Machine-learning estimates, not calculations

We ran estimated HSE06 on substitutional I on the Te site in the first coordination shell of the Na_Cd substitutional defect in zinc-blende CdTe (F-43m) and found that its binding energy, neutral complex from neutral partners is 2.13 eV.
We ran ML-predicted HSE06 hybrid DFT on a complex of a vanadium interstitial defect and a selenium substitutional on nitrogen in wurtzite aluminum nitride (remark: shallow levels aren't counted) and found that its (+/0) charge transition level above the VBM is 4.61 eV.
We ran ML-predicted HSE06 on a nearest-neighbor pair of substitutional sulfur on the silicon sublattice and substitutional gallium on the silicon sublattice in 4H-SiC (remark: shallow levels aren't counted) and found that its transition level above valence band (0/-1) is 2.75 eV.
When B on Ga's site next to interstitial C in wurtzite GaN (P63mc) is calculated with ML-estimated HSE06, the stabilization energy of the pair in B_Ga(0) + C_i(0) → B_Ga–C_i(0) is 1.73 eV.
When the In_Zr-Zn_Si pair in zircon (ZrSiO4) is calculated with ML-HSE06, the Fermi-level-dependent binding energy at the valence band's top is 0.33 eV.
When C on O's site next to interstitial F in wurtzite BeO (P63mc) is calculated with ML-estimated HSE06 (remark: shallow levels aren't counted), the location of ε(-1/-3) above the valence band edge is 5.73 eV.
We ran ML-HSE06 on the P-on-Sr substitution and the O interstitial on neighbouring sites in tetragonal SrTiO3 (I4/mcm) (remark: shallow levels aren't counted) and found that its +1/-1 thermodynamic level below the CBM is 1.33 eV.
When potassium at an aluminum site paired with an oxygen vacancy in alpha-Al2O3 (R-3c) is calculated with ML-HSE06 (remark: shallow levels aren't counted), the ε(-1/-2) referenced to the valence band edge is 5.72 eV.